Machine-learning estimates, not calculations

Task: estimate the ML-predicted HSE06 hybrid DFT result for Ti_{Al}-Mnᵢ in alpha-aluminium oxide (space group R3̄c) (remark: shallow levels aren't counted).
Answer: (1+/0) level relative to the valence band maximum 5.09 eV

Task: estimate the ML-HSE06 hybrid DFT result for W_{Ca}-Vac_{Ca} in alpha-calcium fluoride (remark: shallow levels aren't counted).
Answer: (2+/1+) level relative to the valence band maximum 0.92 eV

Task: estimate the surrogate HSE06 hybrid DFT result for Br on N's site next to Sb on Ga's site in wurtzite GaN (space group P63mc) (remark: shallow levels aren't counted).
Answer: (4+/2+) level relative to the valence band maximum 1.79 eV

Task: estimate the estimated HSE06 hybrid DFT result for Zr_{In}-Cᵢ in zinc-blende indium(III) phosphide (remark: shallow levels aren't counted).
Answer: (2+/1+) level relative to the valence band maximum 0.18 eV

Q: What does surrogate HSE06 hybrid DFT give for Sr_{B}-Coᵢ in hexagonal boron nitride (remark: shallow levels aren't counted)?
A: The (0/1-) level relative to the valence band maximum is 4.53 eV.

Q: What does estimated HSE06 hybrid DFT give for Ge_{Si}-Cᵢ in alpha-quartz silicon dioxide (space group P3₂21) (remark: shallow levels aren't counted)?
A: The (1-/2-) level relative to the valence band maximum is 5.8 eV.

Q: What does ML-HSE06 hybrid DFT give for Al on C's site next to Hf on C's site in C (space group Fd-3m) (remark: shallow levels aren't counted)?
A: The (1+/0) level relative to the valence band maximum is 1.94 eV.

Q: What does estimated HSE06 hybrid DFT give for Mn_{Zr}-Hᵢ in ordered Hf₀.₅Zr₀.₅O₂ (space group Pc) (ordered alloy) (remark: shallow levels aren't counted)?
A: The (2-/3-) level relative to the valence band maximum is 4.64 eV.